# Values estimated by a neural network for possibly hypothetical materials (not calculations)

ML-r²SCAN run on ThMoSi2 (Cmcm), neutral Si vacancy, Si-rich finished: formation energy = 2.24 eV
ML-r²SCAN run on Fe1 Hf5 La6 (P4₂/nnm, #134) finished: plasma frequency = 3.24 eV
ML-r2SCAN with HSE06 band edges run on Ca1 In2 P2 (P6₃/mmc, #194), Sc atom occupying a P lattice site (ScP), in the growth that favours it most (remark: further charges may be stable) finished: formation energy with Fermi level in mid gap = 2.73 eV
ML-r²SCAN run on (101̄4)-oriented Ag5 Br8 Na3 surface (R3̄m, #166) finished: ionization potential = 5.72 eV
ML-HSE06 run on Ag1 Ni3 O15 S4 (P1, #1) finished: estimated band gap = 2.11 eV
ML-r²SCAN run on (211̄)-oriented La4 Nb1 Os1 surface (C2/m, #12) finished: surface energy = 0.67 J/m²
ML-r²SCAN run on Au2 Ca1 Ge1 Se4 (F222, #22) finished: electronic permittivity by r2SCAN = 7.50
ML-r2SCAN+rVV10 with HSE06 band edges run on P4̄3m Cu₃VS₄ (100)/Fmmm Cs₂P₃ (001) heterostructure finished: valence offset (film less substrate) = -1.43 eV
ML-r2SCAN with hybrid band edges run on a-B₀.₆Lu₀.₄O₁.₅/germanium (remark: a learned potential made the glass; this method failed a lab check) finished: electron barrier = 3.77 eV
ML-r²SCAN run on a-In–As–Se–S (21 at.% In, 10 at.% As, 47 at.% Se and 22 at.% S) (remark: a learned potential made the glass) finished: static dielectric constant = 15.0
ML-r2SCAN+rVV10 run on a-InMgAlOx (In:Mg:Al = 49:26:25) (remark: a learned potential made the glass) finished: Young's modulus = 118 GPa
ML-HSE06 + SOC run on interface of GaAs₀.₀₆₂₅Sb₀.₉₃₇₅ with In₀.₁₈₇₅Al₀.₁₂₅Ga₀.₆₈₇₅Sb (substrate: GaSb(110)) (remark: this method failed a lab check) finished: hole barrier from the first layer into the second = -0.05 eV
ML-r²SCAN run on (21̄1̄2)-oriented Mg2 Pd7 surface (P3̄1m, #162) finished: adsorption energy of CO by r2SCAN = -2.11 eV
ML-r2SCAN+D3 run on a-Ga–Si–Se–S (22 at.% Ga, 11 at.% Si, 49 at.% Se and 18 at.% S) (remark: a learned potential made the glass) finished: formation energy = -0.50 eV/atom
ML-r2SCAN+rVV10 run on (101̄4)-oriented Cd4 K1 P3 surface (R3̄m, #166) finished: ionization potential = 3.82 eV
ML-r²SCAN run on B12 Cr2 In1 Zr3 (P6/mmm, #191) finished: estimated band gap = 0.00 eV